| Compound | Symmetry | Case | Functional | Remark | Result |
|---|---|---|---|---|---|
| HgAgTeI | #51 | migration of the silver vacancy, ion charge: 1, path: the easiest | ML-r2SCAN+rVV10 on a learned potential's paths | - | diffusion barrier 0.3 eV |
| In6Ba4O13 | #45 | (1 0 0) surface | ML-DFT (PBEsol) | - | ionization potential 5.6 eV |
| Ta13Mo3 | Amm2 | - | ML-r2SCAN+rVV10 | - | predicted band-gap energy 0.0 eV |
| SnSe3 | R3m | - | ML-r2SCAN+rVV10 | - | ΔE_f -0.2 eV/atom |
| CaMgCo2F8 | Cmmm | at 300 K | ML-DFT (r2SCAN) | - | lattice thermal conductivity κ_l in the absence of isotopic disorder 6 W/(m·K) |
| Ag(111)/MnP-structured IrSi(010) stack | - | - | ML-r2SCAN+rVV10 | this method failed a lab check | ideal work of separation 2.5 J/m2 |
| melt-quenched amorphous La0.92Bi0.08O1.5 | - | - | ML-r2SCAN+rVV10 | a learned potential made the glass | formation energy per atom (E_form) -3.5 eV/atom |
| TcReCd2F12 | #148 | - | ML-hybrid DFT (HSE06) | - | ΔE_f -2.3 eV/atom |
| melt-quenched amorphous Ba0.91Sn0.09O1.09 | - | - | ML-r2SCAN with HSE06's shift | a learned potential made the glass; this method failed a lab check | predicted Tauc-plot optical bandgap 3.5 eV |
| P-3m1 SrMg2N2(0001) on Fm-3m PbPo(110) | - | - | ML-r2SCAN+rVV10 with HSE06 band edges | - | valence-band edge of the film above that of the substrate -0.4 eV |
| Ga contact on AlP(001) | - | - | ML-DFT (r2SCAN) | - | interfacial energy γ 0.7 J/m2 |
| LuCoB15C11N15H26Te3 | #1 | - | ML-hybrid DFT (HSE06) | - | predicted band-gap energy 1.9 eV |